Machine-learning estimates, not calculations

When the 1NN complex of one Mn atom in place of a host Zr atom with the C_i defect in monoclinic ZrO2 is calculated with ML-estimated HSE06, the binding energy of the -2 complex is 1 eV.

We ran ML-HSE06 on Al in place of one C atom paired with F on the C site in 4H-SiC (P63mc) (remark: shallow levels aren't counted) and found that its ε(0/-1) above the valence band maximum is 3.06 eV.

When interstitial Be paired with an O_i interstitial in HfZrO4 (Pc) (an ordered alloy) is calculated with ML-estimated HSE06, the binding energy (positive if they attract) (Be_i(0) + O_i(-2) → Be_i–O_i(-2)) is 0.49 eV.

We ran ML-predicted HSE06 on a nearest-neighbor pair of a hydrogen atom at an interstitial site and manganese at a tin site in rutile SnO2 (P42/mnm) and found that its fixed-charge binding energy (q = +2) is -0.18 eV.

We ran ML-predicted HSE06 on In substituting for Ga next to Li replacing a Ga atom in beta-Ga2O3 (C2/m) and found that its binding energy (positive if they attract) (In_Ga(0) + Li_Ga(+1) → In_Ga–Li_Ga(+1)) is 0.09 eV.

When the Ta_Hf-Te_O complex in HfO2 (Pca21) is calculated with ML-predicted HSE06, the pair binding energy at total charge -3 is 1.3 eV.

When Y on Zn's site next to a vacancy of Zn in zinc-blende ZnSe is calculated with ML-HSE06 (remark: shallow levels aren't counted), the thermodynamic 0/-1 level above the valence band is 0.39 eV.

We ran ML-estimated HSE06 on K in place of one Ga atom paired with Zn substituting for Ga in zinc-blende GaP (remark: shallow levels aren't counted) and found that its -2/-3 level relative to the VBM is 1.35 eV.

We ran ML-predicted HSE06 on a single N atom replacing P as a nearest neighbour of one Ga atom in place of a host P atom in zinc-blende InP (remark: shallow levels aren't counted) and found that its charge transition level (+4/+2) below the conduction band minimum is 1.32 eV.

We ran surrogate r2SCAN on Pt(i), q = 0 in rutile GeO2 and found that its rate-limiting migration barrier is 0.89 eV.

We ran ML-r2SCAN on the Si interstitial with charge +2 in C (Fd-3m) (diamond-cubic) and found that its migration enthalpy is 2.53 eV.

When a complex of a C atom occupying a La site and a P_O substitution in hexagonal La2O3 (P-3m1) is calculated with ML-predicted HSE06, the fixed-charge binding energy for C_La(-5) + P_O(-1) → C_La–P_O(-6) is 0.95 eV.

We ran ML-estimated HSE06 on a nearest-neighbor pair of Fe substituting for Al and C on the O site in α-Al2O3 and found that its fixed-charge binding energy (q = -3) is -0.31 eV.

We ran ML-HSE06 on a Fe_Si substitution paired with substitutional Mg on the Si sublattice in β-Si3N4 and found that its binding energy in the neutral charge state is 1.01 eV.

We ran estimated HSE06 on a P atom occupying an O site next to Sn in place of one Si atom in α-quartz SiO2 and found that its binding energy with pair and constituents neutral is 1.01 eV.

When the nearest-neighbour pair of a single Al atom replacing Si and one F atom in an interstitial position in zinc-blende SiGe (an ordered alloy) is calculated with ML-estimated HSE06 (remark: shallow levels aren't counted), the ε(0/-2) above the valence band maximum is 0.78 eV.

We ran estimated hybrid DFT (HSE06) on F on Si's site next to interstitial vanadium (V, which isn't a vacancy) in diamond cubic Si (Fd-3m) and found that its binding energy (positive if they attract) (Fermi level at the conduction band's bottom) is 2.36 eV.

When F on As's site next to O on As's site in zinc-blende GaAs (F-43m) is calculated with ML-estimated HSE06 (remark: shallow levels aren't counted), the transition level above valence band (+3/+1) is 0.28 eV.

We ran surrogate HSE06 on Si substituting for Sr in the first coordination shell of a vacancy on the Sr sublattice in tetragonal SrTiO3 and found that its pair binding energy at total charge +2 is 0.37 eV.

We ran estimated HSE06 on the nearest-neighbour configuration of Si substituting for W and Sc at a site normally held by W in 2H-WS2 (P63/mmc) (remark: shallow levels aren't counted) and found that its ε(-2/-3) referenced to the valence band edge is 1.22 eV.

When K in interstitial configuration, q = +1 in BN (P63/mmc) (hexagonal) is calculated with ML-r2SCAN, the migration barrier is 0.29 eV.

When one B atom in place of a host Be atom adjacent to substitutional Sb on the Be site in wurtzite BeO is calculated with estimated HSE06, the association energy for B_Be(+1) + Sb_Be(-1) → B_Be–Sb_Be(0) is 1.69 eV.

When P in place of one Si atom beside As replacing a Hf atom in HfSiO4 (I41/amd) is calculated with estimated HSE06 (remark: shallow levels aren't counted), the thermodynamic -2/-4 level above the valence band is 6.23 eV.

We ran surrogate HSE06 on K in place of one Ga atom paired with interstitial Na in wurtzite GaN and found that its complex binding energy, K_Ga(0) + Na_i(+1) → K_Ga–Na_i(+1) is 0.54 eV.